Estimates, from a fitted model

For each compound: ML-estimated average volume per atom [Å^3]; ML-estimated Debye temperature [K]
AuF6: 14.4 163
TmSr₃B₃O₉: 12.7 431
Bi₄TbCs₆Br₂₁: 38 119
NaSbF₇: 16.0 214
Co₂Ca₂RbSe₅HO₁₅: 14.6 315
Ga₀.₅₃₉Ta₂.₇Nb₀.₃Te₄: 25 189
Ti₂.₂₅Sn₀.₇₅Bi₄O₁₂: 13.6 329
SmIr2Al2: 17.9 251
Tl2Se7N8: 21 147
CoZr₂Se₂Cl₃: 23 215
ReY₂O₅: 12.9 456
Ba₇SiB₃IO₁₃: 17.4 290
H8AuC2O2BrN4: 11.2 214
Si₆GeH₁₄Se₂F₄: 14.3 222
Fe₂NaAs₂HO₈: 11.9 408
Hg₇H₃BrFNO₃: 17.8 143
Tl₄Ge₅S₁₂: 26 179
InRbK₂P₂: 32 213
CuS2O6F2: 13.6 245
F₁₄H₂PSn₂Tl: 14.7 182
I41/a CsBMoWO8: 15.8 245
Fe₃Tl₅: 20 160
AlLaSr₂O₅: 14.3 441
SnSi₅Ru₂Cl₆O₅: 22 232